Estimated by a model fitted to DFT

tetragonal CrO2(100)/tetragonal Cu2HgSiTe4(110) / ML-estimated r2SCAN+rVV10 (remark: this method failed a lab check: work of separation) / ideal work of separation (W_sep): 0.99 J/m2
hexagonal Y5Ge3(0001)/hexagonal CdS(0001)A / ML-estimated r2SCAN+rVV10 (remark: this method failed a lab check: work of separation) / ideal work of separation (W_sep): 2.29 J/m2
orthorhombic Nb3B4(101)/tetragonal La2BiO2(101) / ML-estimated r2SCAN+rVV10 / ideal work of separation (W_sep): 2.11 J/m2
cubic Cu(110)/rhombohedral NaLuS2(10-14) / ML-estimated r2SCAN+rVV10 (remark: this method failed a lab check: work of separation) / ideal work of separation (W_sep): 1.13 J/m2
interface between Ti(0001) and NbSi2(0001) / ML-estimated r2SCAN+rVV10 (remark: this method has passed no lab check, and failed one on pairs that react) / separation work: 4.58 J/m2
cubic LiGa(100)/cubic PaIr3(110) / ML-estimated r2SCAN+rVV10 / ideal work of separation (W_sep): 3.75 J/m2
P-6m2 ZrTe(11-20) on R-3m Al4C3(0001) / ML-estimated r2SCAN+rVV10 (remark: this method failed a lab check: work of separation) / ideal work of separation (W_sep): 0.76 J/m2
Pnma PtSi(101) on P63/mmc Mo2GaC(10-10) / ML-estimated r2SCAN+rVV10 / ideal work of separation (W_sep): 1.91 J/m2
cubic TiIr3(110)/cubic LaMg(111) / ML-estimated r2SCAN+rVV10 / ideal work of separation (W_sep): 4.06 J/m2
I-4 Cu2ZnSnS4(100) on P21/m ZrS3(001) / ML-estimated r2SCAN+rVV10 / ideal work of separation (W_sep): 0.17 J/m2
P63/mmc Ti3AlC2(0001) on Pm-3m VIr3(100) / ML-estimated r2SCAN+rVV10 / ideal work of separation (W_sep): 6.34 J/m2
cubic GdSb(100)/hexagonal Zn(0001) / ML-estimated r2SCAN+rVV10 / ideal work of separation (W_sep): 1.22 J/m2
cubic CuS2(110)/cubic SrTiO3(110) / ML-estimated r2SCAN+rVV10 (remark: this method failed a lab check: work of separation) / ideal work of separation (W_sep): 1 J/m2
monoclinic NbAs2(10-1)/hexagonal Mo2GaC(10-12) / ML-estimated r2SCAN+rVV10 / ideal work of separation (W_sep): 2.04 J/m2
Pm-3m TiIr3(111) on Pm-3m LiTl(110) / ML-estimated r2SCAN+rVV10 / ideal work of separation (W_sep): 2.87 J/m2
Fm-3m LaSb(100) on I-43d Cu15Si4(100) / ML-estimated r2SCAN+rVV10 / ideal work of separation (W_sep): 1.77 J/m2